Crystal; Functional; n-type Schottky barrier height [eV]
Au(111)/AlN(11−20) interface; ML-r²SCAN+rVV10 with HSE06 band edges; 3.31
Sn(100) on InTaO4(010) (wolframite structure); ML-r²SCAN+rVV10 with HSE06 band edges; 1.79
K(110) on CaWO4(001) (scheelite structure); ML-r²SCAN+rVV10 with HSE06 band edges; 0.35
Sr(111)/LiTaO3(11−20) interface; ML-r²SCAN+rVV10 with HSE06 band edges; 0.53
Zr(0001)/CaTiO3(001) interface; ML-r²SCAN+rVV10 with HSE06 band edges; -0.01
Na(110)/NaF(001) interface; ML-r²SCAN+rVV10 with HSE06 band edges; 1.92
Sn(100)/InTaO4(−111) interface; ML-r²SCAN+rVV10 with HSE06 band edges; 1.86
Cu(111)/ZnAl2O4(001) interface; ML-r²SCAN+rVV10 with HSE06 band edges; 2.64